About these data: all values are estimated by a machine-learned model of the named method and are neither calculated nor measured. Some random noise has been added.

This section concerns the Sc_i defect placed at the Y3Ge5-on-Si(111) interface (remark: an idealized interface), whose segregation energy in ML-r2SCAN is -0.28 eV.
The short answer is that the ML-r2SCAN segregation energy per dopant atom for the Sb_Si substitutional defect at an interface site in the amorphous Ga2O3/Si3Ge(001) stack (remark: an idealized interface; a learned potential made the glass) is about -0.27 eV.
For a single Mn interstitial located at the Si(110)/HfRu boundary (remark: an idealized interface), the segregation energy (best interface site versus semiconductor bulk, negative values favour pile-up) at the ML-r2SCAN level of theory is -2.5 eV.
Going by ML-HSE06, the neutral-pair binding energy for an interstitial F atom with substitutional N on the Si site as its nearest neighbour in SiGe (F-43m) should be 1.54 eV.
System: calcium hexaboride-type YB6(111) covered first with S at a coverage of 0.38 ML and then with Ag(111) (remark: this method has passed no lab check, and failed one on pairs that react); functional: ML-r2SCAN+rVV10; interfacial work of separation: 0.55 J/m².
As for interstitial O at the interface of Ge(001) with an overlayer of Mo3Si (A15) (remark: an idealized interface), the segregation energy (dopant energy at the best interface site minus that inside the semiconductor) with ML-r2SCAN comes out at -0.40 eV.
If ML-HSE06 is used for the nearest-neighbour pair of Cu occupying one Si site and the Li interstitial in SiC (P63mc), the resulting defect-pair binding energy (all species neutral, positive for attraction) is 3.4 eV.
The ML-HSE06 binding energy (separated minus paired, all defects neutral) for interstitial Nb and Ca at a site normally held by Ge in adjacent positions in the SiGe lattice is 2.1 eV.
For the trapping energy (energy released when the neutral cluster binds one more neutral interstitial) of silicon containing F at an interstitial site attached to a dopant-vacancy complex of composition TeV, ML-HSE06 yields 2.3 eV.
For Pd(111) on rhombohedral MoB2-type MoB2(10-14) with 1/4 ML of S trapped beneath the film (remark: not checked against measurements), the ML-r2SCAN separation energy per unit area (after relaxation, impurity kept on the side that minimizes the energy) is about 2.5 J/m².
